Estimated by a model fitted to DFT

We ran surrogate r2SCAN+rVV10 on a film of NiSi(001) on NiSi2(111) and found that its separation work is 2.59 J/m^2.

We ran surrogate r2SCAN+rVV10 on a film of ScRh3(100) on Zr3Te(110) and found that its separation work is 5.63 J/m^2.

We ran surrogate r2SCAN+rVV10 on a Tl(0001) coating on VSi-terminated A15-type V3Si(001) (remark: this method has passed no lab check, and failed one on pairs that react) and found that its ideal work of separation (W_sep) is 1.89 J/m^2.

We ran surrogate r2SCAN+rVV10 on a film of Sr2Ru3O10(10-1) on NdS(100) and found that its separation work is 3.67 J/m^2.

When a film of Cd(0001) on CaGe2O5(10-1) is calculated with surrogate r2SCAN+rVV10 (remark: this method failed a lab check: work of separation), the separation work is 0.78 J/m^2.

We ran surrogate r2SCAN+rVV10 on Pnma Co2Si(100) on Fm-3m KCl(100) (remark: this method failed a lab check: work of separation) and found that its separation work is 0.67 J/m^2.

We ran surrogate r2SCAN+rVV10 on a film of W2C(010) on CuInSe2(101) (remark: this method failed a lab check: work of separation) and found that its separation work is 2.45 J/m^2.

When a film of NdHg(100) on IrO2(101) is calculated with surrogate r2SCAN+rVV10, the separation work is 4.73 J/m^2.

When a film of BaNbO3(100) on LuPd(110) is calculated with surrogate r2SCAN+rVV10, the separation work is 1.82 J/m^2.

When Cmcm BaZnOS(001) on P63/mmc Li3P(10-10) is calculated with surrogate r2SCAN+rVV10, the separation work is 0.37 J/m^2.

When a film of Li2Te(110) on HfSe2(0001) is calculated with surrogate r2SCAN+rVV10, the separation work is 0.26 J/m^2.

When a CuAu(101) coating on Al-terminated 312 MAX-type Ti3AlC2(0001) is calculated with surrogate r2SCAN+rVV10 (remark: this method has passed no lab check, and failed one on pairs that react), the ideal work of separation (W_sep) is 2.9 J/m^2.

We ran surrogate r2SCAN+rVV10 on a film of Gd2BiO2(101) on KHoS2(0001) (remark: this method failed a lab check: work of separation) and found that its separation work is 0.96 J/m^2.

When a film of Pt5Se4(001) on RbNdSe2(10-14) is calculated with surrogate r2SCAN+rVV10 (remark: this method failed a lab check: work of separation), the separation work is 0.71 J/m^2.

We ran surrogate r2SCAN+rVV10 on a film of TaIr3(111) on OsAs2(010) (remark: this method failed a lab check: work of separation) and found that its separation work is 3.25 J/m^2.

We ran surrogate r2SCAN+rVV10 on an Ag(001) coating on Si3N4(10−10) (α-silicon nitride type) (remark: this method failed its lab check) and found that its ideal work of separation (W_sep) is 1.27 J/m^2.

We ran surrogate r2SCAN+rVV10 on a film of ZrSi2(010) on MnGa(001) and found that its separation work is 3.66 J/m^2.

When a film of Ta2Ni(211) on Ba2MgWO6(111) is calculated with surrogate r2SCAN+rVV10 (remark: this method failed a lab check: work of separation), the separation work is 1.99 J/m^2.

When a film of ScSi(001) on W5Si3(100) is calculated with surrogate r2SCAN+rVV10, the separation work is 2.2 J/m^2.

When I-42d ZnGeP2(110) on Immm CsS(101) is calculated with surrogate r2SCAN+rVV10, the separation work is 0.54 J/m^2.

We ran surrogate r2SCAN+rVV10 on I4/mmm ZrH2(112) on Cmc21 Sr2Nb2O7(010) (remark: this method failed a lab check: work of separation) and found that its separation work is 1.54 J/m^2.

When a film of Hf(0001) on BaMoO3(111) is calculated with surrogate r2SCAN+rVV10, the separation work is 3.07 J/m^2.

We ran surrogate r2SCAN+rVV10 on a film of MgAu(111) on Pt2Si(112) and found that its separation work is 2.55 J/m^2.

When a film of NbIr3(110) on Al(111) is calculated with surrogate r2SCAN+rVV10, the separation work is 5.33 J/m^2.